Neural-network predictions for known or invented materials (not first-principles results).

Task: estimate the ML-HSE06 + SOC result for the interface of Mg0.6875Hg0.3125Se with InP0.25As0.75 (substrate: InP(001)) (remark: this method failed a lab check).
Answer: VBO (Hg0.3125Mg0.6875Se relative to InAs0.75P0.25) -1.00 eV

Task: estimate the ML model of the study of adsorption in HSE06 (starting from r²SCAN's structures) result for the (021) facet of Th3AlInFe3 (No. 35).
Answer: HSE06 adsorption energy of H2O -0.77 eV

Q: What does ML-HSE06 + SOC give for the interface of In0.5625Al0.3125Ga0.125As with ZnS0.3125Se0.5Te0.1875 (substrate: AlAs0.9375P0.0625(001)) (remark: this method failed a lab check)?
A: The CBO (ZnS0.3125Se0.5Te0.1875 relative to In0.5625Al0.3125Ga0.125As) is 0.28 eV.

Task: estimate the ML-r2SCAN result for Cu2Si5Pd15Pt (Pmmn).
Answer: bulk modulus B_0 187 GPa

Task: estimate the ML-r²SCAN+U+rVV10 result for Na2KTiCl6 (No. 71).
Answer: hole eff. mass 11.2 m0

Task: estimate the ML-HSE06 result for LiMnP2O7 (No. 5).
Answer: electronic contribution to the dielectric constant 3.12

Task: estimate the ML-r²SCAN+rVV10 result for amorphous Ge52Zr27Ti14Cr7 oxide (remark: a learned potential made the glass).
Answer: material density 4.35 g/cm³

Task: estimate the ML-r2SCAN result for the (10-1) facet of BiSbO4 (No. 11) (from the bulk band edges).
Answer: VBM depth below vacuum 6.58 eV

Task: estimate the ML-r2SCAN result for the (100) facet of Zr6Fe5Cu6Se20 (No. 129).
Answer: work function 4.93 eV

Task: estimate the ML-r²SCAN+rVV10 result for amorphous Sb63Se17Te20 (remark: a learned potential made the glass).
Answer: Young's modulus (Y) 25.6 GPa

Task: estimate the ML-PBEsol result for Ti3InN2 (No. 194).
Answer: bulk modulus B_0 186 GPa

Q: What does ML-r²SCAN+rVV10 give for the (111) facet of CaSiSe3 (No. 14)?
A: The surface energy σ is 0.44 J/m^2.